Nd3Mo2O8Cl [C2/c, monoclinic] | ML-DFT (r2SCAN) | mass-specific isochoric heat capacity at 298 K: 0.357 J g⁻¹ K⁻¹
La3C2O8F [C2/c, monoclinic] | ML-DFT (r2SCAN) | mass-specific isochoric heat capacity at 298 K: 0.421 J g⁻¹ K⁻¹
Sr2CoOsRu2O9 [Amm2, orthorhombic] | ML-DFT (r2SCAN) | mass-specific isochoric heat capacity at 298 K: 0.382 J g⁻¹ K⁻¹
Gd2GeAl2O8 [Pbcn] | ML-DFT (r2SCAN) | mass-specific isochoric heat capacity at 298 K: 0.408 J g⁻¹ K⁻¹
Al4Sb3PbSe8 [P-1, triclinic] | ML-r2SCAN+rVV10 | mass-specific isochoric heat capacity at 298 K: 0.283 J g⁻¹ K⁻¹
RuN [Pnma] | ML-DFT (r2SCAN) | mass-specific isochoric heat capacity at 298 K: 0.325 J g⁻¹ K⁻¹
B6Os [R-3m, rhombohedral] | ML-DFT (r2SCAN) | mass-specific isochoric heat capacity at 298 K: 0.362 J g⁻¹ K⁻¹
RbCrSn2Cl8 [P-1] | ML-r2SCAN+U | mass-specific isochoric heat capacity at 298 K: 0.433 J g⁻¹ K⁻¹
Ba2ScSnBi2Pd3 [P1, triclinic] | ML-DFT (r2SCAN) | mass-specific isochoric heat capacity at 298 K: 0.188 J g⁻¹ K⁻¹
CaGa2I8 [C2/m, monoclinic] | ML-r2SCAN+rVV10 | mass-specific isochoric heat capacity at 298 K: 0.224 J g⁻¹ K⁻¹
Y9Hf4S [Cmcm, orthorhombic] | ML-DFT (r2SCAN) | mass-specific isochoric heat capacity at 298 K: 0.220 J g⁻¹ K⁻¹
Au2Al2TeSe3 [C2, monoclinic] | ML-DFT (r2SCAN) | mass-specific isochoric heat capacity at 298 K: 0.227 J g⁻¹ K⁻¹
NaAlSiTe4 [I-4, tetragonal] | ML-r2SCAN+rVV10 | mass-specific isochoric heat capacity at 298 K: 0.275 J g⁻¹ K⁻¹
LaAg5 [P6/mmm, hexagonal] | ML-DFT (r2SCAN) | mass-specific isochoric heat capacity at 298 K: 0.217 J g⁻¹ K⁻¹
BCu2In [Fm-3m, cubic] | ML-DFT (r2SCAN) | mass-specific isochoric heat capacity at 298 K: 0.354 J g⁻¹ K⁻¹
Na5(AsO4)Te [P4/nmm, tetragonal] | ML-DFT (r2SCAN) | mass-specific isochoric heat capacity at 298 K: 0.614 J g⁻¹ K⁻¹
PtTcO4 [C2/m, monoclinic] | ML-r2SCAN+U | mass-specific isochoric heat capacity at 298 K: 0.300 J g⁻¹ K⁻¹
BiNbO4 (bismuth niobate) [I41md, tetragonal] | ML-r2SCAN+U | mass-specific isochoric heat capacity at 298 K: 0.327 J g⁻¹ K⁻¹
Na6Fe2AsN3O16 [P2/m] | ML-r2SCAN+U | mass-specific isochoric heat capacity at 298 K: 0.796 J g⁻¹ K⁻¹
Li2CuAl2 [R-3m, rhombohedral] | ML-DFT (r2SCAN) | mass-specific isochoric heat capacity at 298 K: 0.840 J g⁻¹ K⁻¹
SrPt4P6 [C2/c, monoclinic] | ML-DFT (r2SCAN) | mass-specific isochoric heat capacity at 298 K: 0.222 J g⁻¹ K⁻¹
Ca3Fe3Si4GeRh3 [Cm, monoclinic] | ML-DFT (r2SCAN) | mass-specific isochoric heat capacity at 298 K: 0.406 J g⁻¹ K⁻¹
RbMgCl3 [Pm-3m] | ML-r2SCAN+rVV10 | mass-specific isochoric heat capacity at 298 K: 0.549 J g⁻¹ K⁻¹
Ag2BaO2 [R-3m] | ML-r2SCAN+U | mass-specific isochoric heat capacity at 298 K: 0.291 J g⁻¹ K⁻¹